{"compound": "HfTe2(0001)/TbN(100)", "method": "ML-r2SCAN+rVV10 with HSE06 band edges", "remark": "this method failed a lab check; 4f levels left out", "n-SBH [eV]": 0.48}
{"compound": "amorphous Sb27Ge14In7Se52", "method": "ML-r2SCAN+rVV10", "remark": "a learned potential made the glass", "dens. [g/cm³]": 5.22}
{"compound": "a-Hf0.38Zr0.35Ti0.27O2", "method": "ML-r2SCAN+rVV10", "remark": "a learned potential made the glass", "Young's modulus (Y) [GPa]": 138}
{"compound": "ZrIr2/CdZnTe2(110)", "method": "ML-r2SCAN with HSE06 band edges", "remark": "this method failed a lab check", "n-SBH [eV]": 0.42}